Surrogate-model predictions

At the ML-estimated r²SCAN+rVV10 level, Fd-3m LuIr2(111)/P63/mmc Ta3AlC2(0001) shows an ideal work of separation (W_sep) of 5.82 J/m². At the ML-estimated r²SCAN+rVV10 level, I4/mmm HfH2(101)/P63/mmc C(0001) shows an ideal work of separation (W_sep) of 0.43 J/m². According to ML-estimated r²SCAN+rVV10, P42/mnm RuO2(110) on Fm-3m PbS(110) (remark: this method failed a lab check: work of separation) has an ideal work of separation (W_sep) of 0.87 J/m². At the ML-estimated r²SCAN+rVV10 level, Im-3m Nb(110)/I4/mmm BaO2(001) (remark: this method failed a lab check: work of separation) shows an ideal work of separation (W_sep) of 5.61 J/m². According to ML-estimated r²SCAN+rVV10, a Pd(111)/Si2N2O(010) stack (remark: this method failed its lab check) has a separation work of 2.13 J/m². At the ML-estimated r²SCAN+rVV10 level, Cmcm HfGe2(010)/I4/mmm Pt2Si(101) shows an ideal work of separation (W_sep) of 3.15 J/m². At the ML-estimated r²SCAN+rVV10 level, C2/m TaSb2(001) on Fm-3m Pt(111) shows an ideal work of separation (W_sep) of 4.35 J/m². At the ML-estimated r²SCAN+rVV10 level, Fm-3m ThP(100)/Pm-3m Ti3InN(100) shows an ideal work of separation (W_sep) of 3.15 J/m². At the ML-estimated r²SCAN+rVV10 level, P4/nmm ZrSiSe(001) on Pm-3m NbIr3(100) shows an ideal work of separation (W_sep) of 2.05 J/m². At the ML-estimated r²SCAN+rVV10 level, a Hf(0001)/Ga-terminated Ti2GaC(0001) stack (remark: this method has passed no lab check, and failed one on pairs that react) shows a separation work of 3.85 J/m². According to ML-estimated r²SCAN+rVV10, Fm-3m NbN(100)/Fm-3m Pd(111) has an ideal work of separation (W_sep) of 3.26 J/m². At the ML-estimated r²SCAN+rVV10 level, Pm-3m HoRh(110) on P63/mmc WS2(0001) (remark: this method failed a lab check: work of separation) shows an ideal work of separation (W_sep) of 1.21 J/m². According to ML-estimated r²SCAN+rVV10, Pm-3n V3Ge(111)/P42/nmc Nb4O5(201) has an ideal work of separation (W_sep) of 3.08 J/m². At the ML-estimated r²SCAN+rVV10 level, P-3m1 PtTe2(0001) on P63/mcm Sc5Si3(0001) shows an ideal work of separation (W_sep) of 1.85 J/m². According to ML-estimated r²SCAN+rVV10, Cmcm ScGe2(021)/R-3m KDyS2(10-14) (remark: this method failed a lab check: work of separation) has an ideal work of separation (W_sep) of 0.78 J/m². At the ML-estimated r²SCAN+rVV10 level, P-1 HfZrO4(101) [baddeleyite (-101)]/Ibam Ba2ZnAs2(010) shows an ideal work of separation (W_sep) of 0.78 J/m². At the ML-estimated r²SCAN+rVV10 level, Fd-3m LaNi2(111)/Pm-3m MgPd(111) shows an ideal work of separation (W_sep) of 2.38 J/m². According to ML-estimated r²SCAN+rVV10, P6/mmm MgB2(10-11) on P4/mbm Mo3B2(110) has an ideal work of separation (W_sep) of 5.01 J/m². At the ML-estimated r²SCAN+rVV10 level, Pm-3m Ba3SnO(100) on Fm-3m Rh2P(100) shows an ideal work of separation (W_sep) of 2.69 J/m². At the ML-estimated r²SCAN+rVV10 level, P6222 NbSi2(0001)/Pm-3m YPd3(110) shows an ideal work of separation (W_sep) of 3.77 J/m². At the ML-estimated r²SCAN+rVV10 level, Fm-3m Pd(111)/R-3m SmSI(0001) (remark: this method failed a lab check: work of separation) shows an ideal work of separation (W_sep) of 0.6 J/m². According to ML-estimated r²SCAN+rVV10, I4/mmm TiAl3(001)/I4/mmm Sr3Ti2O7(001) (remark: this method failed a lab check: work of separation) has an ideal work of separation (W_sep) of 2.08 J/m². According to ML-estimated r²SCAN+rVV10, P63/mmc C(0001) on P-3m1 Sm2O2S(0001) (remark: this method failed a lab check: work of separation) has an ideal work of separation (W_sep) of 0.24 J/m². At the ML-estimated r²SCAN+rVV10 level, Fm-3m PtIn2(110) on Fm-3m ScSe(100) shows an ideal work of separation (W_sep) of 1.22 J/m².